Machine-learning estimates, not calculations

* Al(111)/TiO2(101) [I41/amd] interface: surrogate r²SCAN+rVV10 (remark: this method failed a lab check: work of separation) interfacial work of separation 0.95 J m⁻²
* Ru7B3(0001)/Co2AlSi2(0001) interface: surrogate r²SCAN+rVV10 interfacial work of separation 4.66 J m⁻²
* P-6m2 NbN(10-10) on R-3c TeO3(11-20): surrogate r²SCAN+rVV10 (remark: this method failed a lab check: work of separation) interfacial work of separation 2.88 J m⁻²
* Pm-3n Nb3Au(110) on Pnma GeSe(001): surrogate r²SCAN+rVV10 (remark: this method failed a lab check: work of separation) interfacial work of separation 3.09 J m⁻²
* NbTe4(110)/AgAlTe2(101) interface: surrogate r²SCAN+rVV10 (remark: this method failed a lab check: work of separation) interfacial work of separation 0.3 J m⁻²
* PbZrO3(100)/TiNiSn(110) interface: surrogate r²SCAN+rVV10 interfacial work of separation 1.29 J m⁻²
* Y2C3(110)/KYS2(10-14) interface: surrogate r²SCAN+rVV10 (remark: this method failed a lab check: work of separation) interfacial work of separation 1.08 J m⁻²
* Pnma SrCO3(100) on Fddd InOF(100): surrogate r²SCAN+rVV10 interfacial work of separation 1.08 J m⁻²
* SrAg5(0001)/tetragonal BaTiO3(100) interface: surrogate r²SCAN+rVV10 (remark: this method failed a lab check: work of separation) interfacial work of separation 1.2 J m⁻²
* Fm-3m AgBr(111) on R-3m Sr2NBr(10-11): surrogate r²SCAN+rVV10 interfacial work of separation 1.24 J m⁻²
* VB2(10-12)/PrMg(100) interface: surrogate r²SCAN+rVV10 interfacial work of separation 3.41 J m⁻²
* IrO2(101)/Nb3Se4(11-20) interface: surrogate r²SCAN+rVV10 interfacial work of separation 1.49 J m⁻²
* Na3OCl(100)/AgTaF6(001) interface: surrogate r²SCAN+rVV10 interfacial work of separation 1.08 J m⁻²
* TmIn3(100)/NbAs(001) interface: surrogate r²SCAN+rVV10 interfacial work of separation 3.14 J m⁻²
* Pnma CaH2(011) on P21/c Ba2Bi2O5(10-1): surrogate r²SCAN+rVV10 interfacial work of separation 0.8 J m⁻²
* AuZn(110)/InAs(110) interface: surrogate r²SCAN+rVV10 (remark: this method failed a lab check: work of separation) interfacial work of separation 1.11 J m⁻²